Estimates from a network trained on simulations.

compound	symmetry	system	theory	remark	result
Lu2Bi2TeP2S10	C2/m	-	ML-DFT (r2SCAN)	-	average electron effective mass 0.72 m₀
rhombohedral MoB2(01-12) deposited on hexagonal Sc5Si3(10-10)	-	-	ML-r2SCAN+rVV10	this method failed a lab check	separation work 3.93 J/m²
monolayer MoTe2 on NiTe2	-	-	ML-r2SCAN+rVV10	-	energy per unit area to separate the interface into unrelaxed slabs 0.31 J/m²
Zn6Ga2Ni6PdPt3	P4/mmm, No. 123	(103) facet	ML-DFT (r2SCAN)	-	NH3 adsorption energy (r2SCAN) -0.92 eV
Na3Fe2Se4	Pnma	Na vacancy	ML-hybrid DFT (HSE06)	further charges may be stable	(0/−1) defect level above the top of the valence band 0.41 eV
In2NiMnO6	P21/c, No. 14	-	ML-hybrid DFT (HSE06)	-	high-frequency dielectric constant 5.76
AlAs0.3125Sb0.6875/InAs0.375P0.625 heterostructure grown on InP(001)	-	-	ML-HSE06+SOC	this method failed a lab check	barrier height for electrons going from the first layer to the second layer -0.78 eV
Cd8Bi7	P-3m1, No. 164	-	ML-r2SCAN+rVV10	-	estimated band gap 0.00 eV